The (0001) surface of Lu6Po2Ge3Ru2I6Br12 (R-3m) was studied in ML-r2SCAN+D4, where its ionisation energy equals 5.41 eV.

Within ML-r2SCAN+D3, amorphous Ge19Ga8S73 (remark: a learned potential made the glass) is found to have a formation energy E_f of -0.24 eV atom⁻¹.

Within ML-r2SCAN+U, the (0 1 0) face of Fe1 Mo1 O3 (P-1) is found to have an ionisation energy of 4.83 eV.

The (010) surface of Ba4NaYSe8S4 (Cmcm) (from the bulk band edges) was studied in ML-HSE, where its ionisation energy equals 4.75 eV.

Within ML-HSE06 with spin–orbit coupling, the junction between In0.5Al0.125Ga0.375As and In0.5Al0.3125Ga0.1875As0.8125P0.1875 on In0.15Ga0.85As(001) (remark: this method failed a lab check) is found to have a conduction band offset Ec(In0.5Al0.3125Ga0.1875As0.8125P0.1875) − Ec(In0.5Al0.125Ga0.375As) of 0.26 eV.

Within ML-HSE06 with spin–orbit coupling, the junction between In0.875Ga0.125As0.4375P0.5625 and Zn0.5625Cd0.4375Te on InP(001) (remark: this method failed a lab check) is found to have a conduction band offset Ec(Zn0.5625Cd0.4375Te) − Ec(In0.875Ga0.125As0.4375P0.5625) of 1.00 eV.

Within ML-r²SCAN, amorphous Ge33Se32Te35 (remark: a learned potential made the glass) is found to have a total dielectric constant (electronic + ionic) of 16.0.

amorphous silicon yttrium lanthanum oxide (Si0.71Y0.27La0.02O1.855) was studied in ML-HSE (remark: a learned potential made the glass), where its predicted electronic band gap taking tail states into account equals 5.86 eV.

C1 In2 Th3 (P4132) was studied in ML-r²SCAN, where its predicted Eg equals 0.00 eV.

B4 Co1 Er1 (Cmmm) was studied in ML-r²SCAN, where its B0 equals 218 GPa.

Within ML-HSE06 on a learned potential's paths, interstitial K (K_i) diffusion in Ba3 Ge1 K1 Se3 (I-43m) (ion charge: 1, path: the easiest) is found to have a migration barrier of 0.31 eV.

Within ML-r2SCAN+rVV10, amorphous hafnium aluminum zirconium oxide (Hf0.45Al0.37Zr0.18O1.815) (remark: a learned potential made the glass) is found to have a tensile modulus of 151 GPa.

a vanadium ditelluride contact to ML tin disulfide was studied in ML-r2SCAN+rVV10 with HSE06 band edges (remark: this method failed a lab check), where its Schottky barrier Φn equals 0.26 eV.

Within ML-HSE, Ba2 F28 Fe2 Hf5 O1 (P21/c) (remark: without LO-TO splitting) is found to have an ω_max(Γ) of 730 1/cm.

The (1 0 1) face of Pt1 Ti1 (P4/mmm) was studied in ML-r2SCAN+rVV10, where its work function equals 4.41 eV.

Within ML-r²SCAN, a neutral N vacancy (V_N) in Au1 N2 Sc3 (P63/mmc) (at the N-rich extreme) is found to have an energy of formation of 4.50 eV.

Within ML-r2SCAN+rVV10, K3 S6 Sc1 U2 (C2/m) is found to have a B0 of 50.3 GPa.

Within ML-r²SCAN, La5Zr2Zn6Pt (Cmmm) is found to have a formation energy from the elements of -0.40 eV atom⁻¹.

Within ML-r²SCAN, the (0 0 1) face of Al1 Si1 Sr1 (Pnma) is found to have a work function of 2.45 eV.

Within ML-HSE, BaTa2O6 (C2/m) is found to have a predicted Eg of 5.77 eV.

Within ML-r2SCAN with HSE06's shift, amorphous tantalum silicon hafnium oxide (Ta0.55Si0.24Hf0.21O2.275) (remark: a learned potential made the glass; this method failed a lab check) is found to have a predicted Eg (Tauc) of 4.94 eV.

Within ML-r²SCAN, the (1 0 0) face of Bi1 Pt1 Se1 (P213) is found to have a ΔE_F* (r2SCAN) of 0.10 eV.

Within ML-r²SCAN, the (10-14) surface of Sc4Ru5Al (R-3m) is found to have a work function of 3.69 eV.

Within ML-r2SCAN+rVV10, a-Te-Se-Al (36 at.% Se and 22 at.% Al, balance Te) (remark: a learned potential made the glass) is found to have a mass density of 4.75 g/cm^3.

the junction between potassium niobate and PbHf0.75Ti0.25O3 on SrTiO3(001) was studied in an ML model of a dielectric-dependent hybrid with spin–orbit coupling (remark: this method failed a lab check), where its conduction band offset Ec(PbHf0.75Ti0.25O3) − Ec(KNbO3) equals 1.10 eV.

Within ML-r²SCAN, Ir3 La6 Zn1 (Amm2) is found to have a shear modulus of elasticity of 14.2 GPa.

Within ML-r²SCAN, Sc5Si3 on GaN(0001) is found to have an interface energy E_int of -0.60 J/m2.

A N substitutional on O (N_O) in lithium niobite (LiNbO2) (R3m) was studied in ML-r2SCAN with HSE06 band edges (remark: further charges may be stable), where its ε(0/-) − Ev equals 0.08 eV.

Bi3 Nb1 O7 (Cmcm) was studied in ML-r²SCAN, where its mh* equals 1.71 m_0.

Within ML-HSE, Cs2 Sc2 Se6 U1 (C2/m) is found to have a predicted Eg of 2.37 eV.

Within ML-r²SCAN, Ge1 Mg16 Sc2 (R3m) is found to have a ħω_p of 3.27 eV.

Cs1 Li1 Mg1 S2 (I-4m2) was studied in ML-HSE, where its optical permittivity ε_opt equals 3.65.